These calculated values have been blurred a little, so none is exact

Task: estimate the approximate hybrid DFT (HSE06) result for Al on Si's site next to Ga on Si's site in diamond cubic Si (Fd-3m).
Answer: (0/-) thermodynamic transition level above the valence band edge 0.39 eV

Task: estimate the approximate hybrid DFT (HSE06) result for the Ti_Hf-O_i complex in monoclinic HfO2 (P21/c, #14).
Answer: (+/0) thermodynamic transition level above the valence band edge 1.53 eV